Values estimated by a neural network.

At the ML-DFT-r2SCAN level, the (110) surface of Cu3Se4 [C2/m] shows an E_vac − EF of 5.33 eV.

At the ML-r2SCAN+rVV10 level, a (010)-oriented YC3N5 surface [P1] shows a surface energy γ of 0.65 J/m².

At the ML-DFT-r2SCAN level, Th2Zr2N3 [C2/m] shows an estimated band-gap energy of 0.00 eV.

According to ML-r2SCAN with HSE06 band edges, ErGa2/c-BN(001) (remark: this method failed a lab check; 4f levels left out) has an electron barrier height of 3.12 eV.

According to ML-r2SCAN+rVV10, CaAl2Te4 [Cccm] (remark: without LO-TO splitting) has an ω_max(Γ) of 372 cm-1.

At the ML-DFT-r2SCAN level, a (100)-oriented YMoN3 surface [P2_1/m] shows a surface energy γ of 1.04 J/m².

At the ML-DFT-r2SCAN level, amorphous Co74Fe18Ti8 (remark: a learned potential made the glass) shows an E_form of 0.03 eV/atom.

According to ML-r2SCAN+rVV10, Fd-3m LaNi2(100) on Fm-3m KF(100) (remark: this method failed a lab check) has a W_sep of 0.52 J/m².

According to ML-DFT-HSE06, C14H19IAs2 [P-1] has an estimated band-gap energy of 3.70 eV.

At the ML-DFT-HSE06 level, amorphous Al53Ge40Mo7 oxide (remark: a learned potential made the glass) shows an estimated electronic band gap taking tail states into account of 4.54 eV.

According to ML-DFT-HSE06, KZn6Al17Te32 [P-4] has a ΔEf of -0.61 eV/atom.

According to ML-DFT-r2SCAN, Ta2NbRu3 [Im-3m] has a plasma frequency ωp of 4.95 eV.

According to ML-r2SCAN+rVV10, the TaC(100)/SnO monolayer junction has an unrelaxed W_sep of 0.74 J/m².

At the ML-r2SCAN+rVV10 level, the TiSe2/SnS2 monolayer junction shows an unrelaxed W_sep of 0.24 J/m².

According to ML-r2SCAN on a learned potential's paths, Ba migration by the interstitial mechanism in Ba3CuGe2 [Pnma] (path: the easiest) has a migration energy barrier of 0.35 eV.

According to ML-r2SCAN+rVV10, AgTiPS5 [P-1] has an isotopically pure average lattice thermal conductivity at room temperature (r2SCAN, BTE) of 0.97 W/(m K).

At the ML-DFT-r2SCAN level, VFe2Pt [P4/mmm] shows an αV/3 at room temperature of 10.8 ppm/°C.

At the ML-DFT-r2SCAN level, a single Tl ↔ Mn site swap in Mn4Tl3As4 [I4/mmm] (charge: 0) shows a close anti-site pair energy of 1.27 eV.

At the ML-DFT-r2SCAN level, a (10-3)-oriented surface of barium tetrafluoroberyllate (BaBeF4) [P2_1/c] (from the bulk band edges) shows an ionization potential (IP) of 9.06 eV.

According to ML-r2SCAN+U, CsBaGdS3O12 [Ima2] (remark: without LO-TO splitting) has an ω_max(Γ) of 1245 cm-1.

According to ML-r2SCAN+rVV10 with HSE06 band edges, a N-for-Se substitution in Mg2CdSe3 [Cc] (under the most favorable growth conditions for the defect) (remark: further charges may be stable) has a midgap formation energy of 2.20 eV.

At the ML-HSE06 on a learned potential's paths level, H vacancy migration in C12H8N2O4S [Pca2_1] (ion charge: 1, path: the easiest) shows a migration energy barrier of 0.76 eV.

According to ML-DFT-r2SCAN, Ir3Rh2Pd4 [I4/mmm] has an elastic shear modulus of 117 GPa.

According to ML-DFT-PBEsol, Ta3Zn4Ge8Mo3 [C2] has an electron-phonon resistivity at 300 K of 72 μΩ-cm.

At the ML-DFT-r2SCAN level, Zn2Ga2O5 [R3m] (remark: without LO-TO splitting) shows an ω_max(Γ) of 721 cm-1.

According to ML-r2SCAN+rVV10, the (110) surface of In2SbP [I-42d] has an ionization potential (IP) of 5.05 eV.

At the ML-DFT-r2SCAN level, HfPd3 on Si(110), with segregated Al shows an interface energy per unit area of 0.75 J/m².

According to ML-r2SCAN+rVV10, IrTc2As [P4_12_12] has a ΔEf of -0.10 eV/atom.

At the ML-DFT-r2SCAN level, a neutral vacancy on the N sublattice in KY(NH2)4 [C2/c] (N-rich limit) shows a formation energy E_f of 1.64 eV.

At the ML-DFT-r2SCAN level, HfSnGeO6 [P4_2nm] shows a K0 of 226 GPa.

According to ML-RPBE, a (110)-oriented ScBa2Pt surface [Fm-3m] has a RPBE Ead(CO) of -1.55 eV.

According to an ML model of a dielectric-dependent hybrid+SOC, the interface of LaScO3 with AgTaxNb1−xO3 (x = 0.5), (001) orientation, at the in-plane lattice constant of LaSc0.25In0.75O3 (remark: this method failed a lab check) has a hole barrier from LaScO3 into AgTa0.5Nb0.5O3 of -0.72 eV.